Compound  Symmetry  Functional  450 nm reflectance [%]
ScCeS  P4/nmm, #129  ML-r²SCAN+rVV10  38.8
La2CuSi3  Pmm2  ML-r²SCAN  44.0
Pt$_9$AuIr$_2$  P4/mmm, #123  ML-r²SCAN  71.1
Ba$_3$V$_4$CrCuMo$_4$Rh$_3$  P3m1, #156  ML-r²SCAN  55.6
Mn$_3$CoPm$_4$  I$\bar{4}$2m, #121  ML-r²SCAN  51.8
DyGaGe  P63/mmc  ML-r²SCAN  50.0
Mo$_9$Zn$_2$In  Im$\bar{3}$, #204  ML-r²SCAN  60.0
AgPt  Pmma, #51  ML-r²SCAN  55.5